- VTa₃Ti₂(1̄21) slab in No. 2: ML-r2SCAN meta-GGA WF 4.60 eV